Estimated by a model fitted to DFT

## I4/mcm CuAl2(110) on Immm V3B4(112)
surrogate r²SCAN+rVV10 results
ideal work of separation: 3 J/m^2

## film of orthorhombic Nb₃B₄(001) on cubic RbCl(100)
surrogate r²SCAN+rVV10 results
remark: this method failed a lab check: work of separation
ideal work of separation: 0.4 J/m^2